Estimated by a model fitted to DFT

At the ML-estimated r2SCAN+rVV10 level, Pnnm Pd2B(010) on Cmcm NbB(001) shows a work of separation of 3.87 J/m².
According to ML-estimated r2SCAN+rVV10, 413 MAX phase AlTi₄N₃(0001)/orthorhombic Pt₃Ge₂(100) has a work of separation of 4.8 J/m².
At the ML-estimated r2SCAN+rVV10 level, cubic YSe(100)/pyrite-type PdAs₂(110) shows a work of separation of 1.68 J/m².
At the ML-estimated r2SCAN+rVV10 level, rutile RuO₂(100)/CrB-type NiB(111) shows a work of separation of 2.03 J/m².